Estimated by a model fitted to DFT

| compound | functional | remark | work of separation [J/m²] |
|---|---|---|---|
| RuTe2 (111) [Pa-3] with a LaZn5 (0001) [P6/mmm] overlayer | estimated r2SCAN+rVV10 | this method failed a lab check: work of separation | 2 |
| Fe2O3 (0001) [R-3c] with a MgCu2 (111) [Fd-3m] overlayer | estimated r2SCAN+rVV10 | this method failed a lab check: work of separation | 3.5 |
| Fe2O3 (0001) [R-3c] with an InP (111)B [F-43m] overlayer | estimated r2SCAN+rVV10 | - | 1.5 |
| Pd4S (001) [P-42_1c] with an Au (110) [Fm-3m] overlayer | estimated r2SCAN+rVV10 | - | 2.7 |
| AlP (111)A [F-43m] with a CaCd2As2 (0001) [P-3m1] overlayer | estimated r2SCAN+rVV10 | - | 0.9 |
| Ga2AsP (100) [P-4m2] [zincblende (110)] with a W5Si3 (110) [I4/mcm] overlayer | estimated r2SCAN+rVV10 | this method failed a lab check: work of separation | 2.3 |
| Im-3m W(110) on Pnma LaRhO3(100) | estimated r2SCAN+rVV10 | this method failed a lab check: work of separation | 4.4 |
| V(110) on BN(110) (zinc blende structure) | estimated r2SCAN+rVV10 | this method failed its lab check | 3.5 |
| R-3m LiPb(10-11) on Fm-3m Ir(111) | estimated r2SCAN+rVV10 | - | 2.8 |
| film of Ir (111) on rock salt-type NaF (110) | estimated r2SCAN+rVV10 | this method failed a lab check: a work of adhesion's change between two substrates | 0.6 |
| VB2 (10-11) [P6/mmm] with a Hf (0001) [P6_3/mmc] overlayer | estimated r2SCAN+rVV10 | - | 5 |
| ThP (100) [Fm-3m] with a TiB2 (0001) [P6/mmm] overlayer | estimated r2SCAN+rVV10 | - | 3 |
| Fm-3m Pt(110) on P-4m2 AlInAs2(112) [zincblende (110)] | estimated r2SCAN+rVV10 | this method failed a lab check: work of separation | 3.1 |
| Nb (111) [Im-3m] with a LaCd (100) [Pm-3m] overlayer | estimated r2SCAN+rVV10 | - | 2.7 |
| Pd3Te2 (021) [Cmcm] with a LiGa (111) [Fd-3m] overlayer | estimated r2SCAN+rVV10 | - | 1.8 |
| BaAg5 (10-10) [P6/mmm] with a TmMg (110) [Pm-3m] overlayer | estimated r2SCAN+rVV10 | - | 2.1 |